Estimates from a network trained on simulations for possibly hypothetical materials (not calculations)

Fm-3m Ag(111) on Fm-3m PbSe(100); ML-r²SCAN+rVV10 with HSE06 band edges (remark: this method failed a lab check); electron injection barrier: -0.3 eV
Pm-3n Mo3Ga(110) on I-42d CaGeN2(101); ML-r²SCAN+rVV10 with HSE06 band edges (remark: this method failed a lab check); electron injection barrier: 1.7 eV
Li(100) [Im-3m] on top of PbS(100) [Fm-3m]; ML-r²SCAN+rVV10 with HSE06 band edges (remark: this method failed a lab check); electron injection barrier: -0.3 eV
TmMg(100) [Pm-3m] on top of GeS(100) [Pnma]; ML-r²SCAN+rVV10 with HSE06 band edges (remark: this method failed a lab check; 4f levels left out); electron injection barrier: 0.6 eV
Pd(111) [Fm-3m] on top of Bi2Se3(0001) [R-3m]; ML-r²SCAN+rVV10 with HSE06 band edges (remark: this method failed a lab check); electron injection barrier: -0.6 eV
Fm-3m ErAs(100) on F-43m TaRuSb(110); ML-r²SCAN+rVV10 with HSE06 band edges (remark: this method failed a lab check; 4f levels left out); electron injection barrier: 0.7 eV
Ag(111) [Fm-3m] on top of ScF3(110) [Pm-3m]; ML-r²SCAN+rVV10 with HSE06 band edges (remark: this method failed a lab check); electron injection barrier: 1.6 eV
Pd3S(001) [Cmcm] on top of Si3Ge(112) [P-4m2] [diamond structure (110)]; ML-r²SCAN+rVV10 with HSE06 band edges (remark: this method failed a lab check); electron injection barrier: 0.5 eV